Estimated by a model fitted to DFT

Crystal; Symmetry; System; Functional; Remark; Result
β-Ga2O3; -; As at a site normally held by Ga next to F on the O sublattice; ML-estimated HSE06; -; binding energy for E_F pinned at the host's own trapped hole's level -1 eV
zinc-blende GaP; F-43m; V_P-V_P pair; surrogate HSE06; -; binding energy (positive if they attract) (v_P(+1) + v_P(+1) → v_P–v_P(+2)) 0.22 eV
rhombohedral LaAlO3; -; Ga_Al-Sr_La complex; ML-estimated HSE06; -; binding energy when E_F lies at the valence band's top 0.08 eV
HfZrO4; Pc; Cr_i interstitial beside Lu at a Hf site, an ordered alloy; surrogate HSE06; shallow levels aren't counted; energy of the 0/-1 transition above the valence band top 3.94 eV
silicon; -; Ga substituting for Si and the Pd_Si substitutional defect side by side; ML-HSE06; shallow levels aren't counted; energy of the +1/0 transition above the valence band top 0.45 eV
TaC; Fm-3m; substitutional Pd on the Ta sublattice diffusing with a Ta vacancy, rock-salt; ML-r2SCAN; -; activation energy for migration 4.28 eV
4H-SiC; -; nearest-neighbour pair of substitutional F on the C site and a single Cl atom replacing C; ML-HSE06; -; binding energy (positive if they attract) (Cl_C(-1) + F_C(+1) → Cl_C–F_C(0)) 1.86 eV
monoclinic HfO2; -; Mn on Hf's site next to interstitial Fe; estimated HSE06; -; Fermi-level-dependent binding energy at the conduction band's bottom 0.45 eV
α-Al2O3; -; nearest-neighbour pair of substitutional B on the Al site and a single Sn atom replacing Al; surrogate HSE06; -; binding energy (positive if they attract) (B_Al(-2) + Sn_Al(-1) → B_Al–Sn_Al(-3)) 0.86 eV
ZrO2; -; diffusing Co interstitials with charge 0, monoclinic; estimated r2SCAN; -; long-range migration barrier 2.05 eV
crystalline InGaZnO4, with Ga and Zn ordered in rows; -; interstitial Cr immediately neighbouring Al on the Ga sublattice; ML-HSE06; shallow levels aren't counted; transition level above valence band (+4/+3) 0.09 eV
YOF; -; +2 state of the Fe interstitial, rhombohedral; surrogate r2SCAN; -; energy barrier for diffusion (excluding formation) 2.27 eV
hexagonal La2O3; P-3m1; extra, interstitial Na atom beside Mn at a La site; ML-predicted HSE06; -; binding energy in the neutral charge state 3.23 eV
rutile GeO2; -; interstitial Cu adjacent to Se substituting for O; ML-estimated HSE06; shallow levels aren't counted; transition level above valence band (+1/0) 3.72 eV
zinc-blende ZnS; -; complex of silver substituting for zinc and molybdenum at a zinc site; ML-estimated HSE06; -; binding energy (positive if they attract) (Ag_Zn(-1) + Mo_Zn(+1) → Ag_Zn–Mo_Zn(0)) 0.53 eV
MgO; Fm-3m; Li_i defect and a single La atom replacing Mg side by side; estimated HSE06; shallow levels aren't counted; energy of the +2/0 transition above the valence band top 6.24 eV